Estimates from a network trained on simulations for real and hypothetical materials.

[ML-HSE06] amorphous Sb31Ge23Si6Se40 (remark: a learned potential made the glass): estimated gap without tail states = 1.54 eV
[ML-r²SCAN and HSE06] Y₄VS₇ (space group Cm): electronic permittivity = 6.48